# ML estimates for possibly hypothetical materials

[ML-r²SCAN+rVV10 with HSE06 band edges] tetragonal Sr3Ti2O7(001)/tetragonal CuInS2(110) interface: ΔEv (film relative to the substrate) = -1.82 eV